Surrogate-model predictions

We ran ML-estimated r2SCAN+rVV10 on the C15 YNi2(100)/tetragonal Y2BiO2(001) interface and found that its separation work is 2.2 J m-2.